# Predictions of a model fitted to DFT for materials that may not exist

[ML-r2SCAN meta-GGA] Ca4Se3 in Cmmm: electron-phonon resistivity at 300 K = 40.9 μΩ-cm
[ML-r2SCAN meta-GGA] HfNb6Mo5 in P4/mmm: electron-phonon resistivity at 300 K = 19.9 μΩ-cm
[ML-PBEsol+SOC] Pd5TlTe in P4/mmm: electron-phonon resistivity at 300 K = 24.9 μΩ-cm
[ML-GGA-PBEsol] La4Ga3Si12Mo3Ru4 in Pmmn: electron-phonon resistivity at 300 K = 92 μΩ-cm
[ML-r2SCAN meta-GGA] Sm3Ti2B2N3 in P2_1: electron-phonon resistivity at 300 K = 69 μΩ-cm
[ML-GGA-PBEsol] W8SiB23 in P1: electron-phonon resistivity at 300 K = 25.8 μΩ-cm
[ML-PBEsol+SOC] ZrCoIrAl in F-43m: electron-phonon resistivity at 300 K = 29.6 μΩ-cm
[ML-r2SCAN meta-GGA] ZnPtC4 in Pbcm: electron-phonon resistivity at 300 K = 17.0 μΩ-cm
[ML-r2SCAN meta-GGA] LaRh6Fe4 in P-6m2: electron-phonon resistivity at 300 K = 38.2 μΩ-cm
[ML-r2SCAN meta-GGA] ZrTiGa12P7N7 in R-3m: electron-phonon resistivity at 300 K = 66 μΩ-cm
[ML-PBEsol+SOC] Ti2AgTe10Pd5 in R3: electron-phonon resistivity at 300 K = 128 μΩ-cm
[ML-GGA-PBEsol] FePd6Cu2 in C2/m: electron-phonon resistivity at 300 K = 7.8 μΩ-cm
[ML-r2SCAN meta-GGA] LiLa2Ni3Sb4 in Pm: electron-phonon resistivity at 300 K = 48 μΩ-cm
[ML-r2SCAN meta-GGA] UV9Ge7Se34 in P2/m: electron-phonon resistivity at 300 K = 159 μΩ-cm
[ML-r2SCAN meta-GGA] Sr4LiTm3Te4S4 in P4mm: electron-phonon resistivity at 300 K = 37.3 μΩ-cm
[ML-r2SCAN meta-GGA] CaAl5 in P6/mmm: electron-phonon resistivity at 300 K = 11.6 μΩ-cm
[ML-r2SCAN meta-GGA] NdAuIn in P-62m: electron-phonon resistivity at 300 K = 45.9 μΩ-cm
[ML-r2SCAN meta-GGA] FeNi2Ir in I-4m2: electron-phonon resistivity at 300 K = 15.8 μΩ-cm
[ML-r2SCAN meta-GGA] MgHfRh4Zn2 in P3: electron-phonon resistivity at 300 K = 12.4 μΩ-cm
[ML-r2SCAN meta-GGA] NbZnIr2Ru4 in C2/m: electron-phonon resistivity at 300 K = 32.3 μΩ-cm
[ML-r2SCAN meta-GGA] Bi2MoO5 in C2/m: electron-phonon resistivity at 300 K = 67 μΩ-cm
[ML-GGA-PBEsol] MnAg in Fd-3m: electron-phonon resistivity at 300 K = 10.8 μΩ-cm
[ML-PBEsol+SOC] CoIr2 in R-3m: electron-phonon resistivity at 300 K = 10.8 μΩ-cm
[ML-r2SCAN meta-GGA] Sc2Ge in P-62m: electron-phonon resistivity at 300 K = 84 μΩ-cm
[ML-GGA-PBEsol] Sc6La2O2N in C2/m: electron-phonon resistivity at 300 K = 100 μΩ-cm
[ML-GGA-PBEsol] ScTi3N4 in Pm-3m: electron-phonon resistivity at 300 K = 15.5 μΩ-cm
[ML-r2SCAN meta-GGA] NiCu2Zn in P4/mmm: electron-phonon resistivity at 300 K = 4.07 μΩ-cm
[ML-r2SCAN meta-GGA] ScTaC in P3m1: electron-phonon resistivity at 300 K = 31.2 μΩ-cm
[ML-r2SCAN meta-GGA] Rb2CaAl4Ag11 in P6/mmm: electron-phonon resistivity at 300 K = 19.3 μΩ-cm
[ML-GGA-PBEsol] Sc5GeTe5 in C2/m: electron-phonon resistivity at 300 K = 32.9 μΩ-cm
[ML-r2SCAN meta-GGA] TaNb6Rh2 in R3m: electron-phonon resistivity at 300 K = 42.7 μΩ-cm
[ML-PBEsol+SOC] SrNb6Ni2Ir3N6 in R-3m: electron-phonon resistivity at 300 K = 75 μΩ-cm